compound	space group	method	result
Pb13O10Br6	C2/c	ML-r2SCAN meta-GGA	frequency of the uppermost LO branch as q → 0 538 cm^-1
GaMo3N5	Pna2_1	ML-r2SCAN meta-GGA	interband contribution to ε2 at 5 eV 12.7